Sr6SiGeSe4F12 [P-1] / ML-r²SCAN / electron effective mass: 0.69 electron masses
Pd3InAs3 [P63/mmc], As_Pd + Pd_As antisite pair, charge: 0 / ML-r²SCAN / energy to exchange two nearby atoms: 1.50 eV
TaC(100)/ML SnSe2 contact / ML-r2SCAN+rVV10 / unrelaxed work of separation: 1.24 J/m²
rhombohedral CuAlO2(01-12) with a tetragonal ThOS(001) overlayer / ML-r2SCAN+rVV10 with HSE06 band edges / valence offset (film less substrate): -0.80 eV
glassy Sb13Te40Se47 (at.%) / ML-r2SCAN with HSE06's shift (remark: a learned potential made the glass; this method failed a lab check) / predicted Tauc gap: 0.73 eV
BaO(001) (rock salt structure)–Ag(111) interface / ML-r2SCAN+rVV10 (remark: this method failed a lab check) / work of separation: 0.65 J/m²
SbAsO4 [P-1] / ML-r2SCAN+rVV10 / formation energy: -1.40 eV per atom
ScAu8Zn2 [C2/m] / ML-r²SCAN / formation energy: -0.31 eV per atom
Pd3As2S8 [P-3m1], N on S's site / ML-DD-RSH-CAM (remark: further charges may be stable) / transition level above valence band (+1/0): 0.73 eV
Ru [P63/mmc], single indium impurity atom / ML-r²SCAN / heat of solution from its element: 1.22 eV
LaGaO3(010) (orthorhombic perovskite structure)–Rh(001) interface / ML-r2SCAN+rVV10 with HSE06 band edges / electron barrier: 3.01 eV
ErPt2–Si(111) interface, with Ag segregated at the interface / ML-r²SCAN / interface energy: 0.21 J/m²
ZrO2/Fe3Tl interface, with 4.5 O/nm² at the interface / ML-r²SCAN (remark: a learned potential made the glass; this method failed a lab check) / effective work function: 4.67 eV
CaZr2ScSi4Ni4 [P1] / ML-r²SCAN / shear modulus: 78 GPa
hexagonal VB2(10-11) on a TiO2(112) (I41/amd) substrate / ML-r2SCAN+rVV10 (remark: this method failed a lab check) / work of separation: 1.06 J/m²
GaTiTe3Cl [P-3m1], (10-15) face / ML-r²SCAN / work function: 5.54 eV